Estimated by a model fitted to DFT

{"formula": "RuAl(110) bonded to N-terminated Ta2N(11−21)", "xc": "surrogate r2SCAN+rVV10", "remark": "this method has passed no lab check, and failed one on pairs that react", "interfacial cleavage energy [J/m²]": 3.3}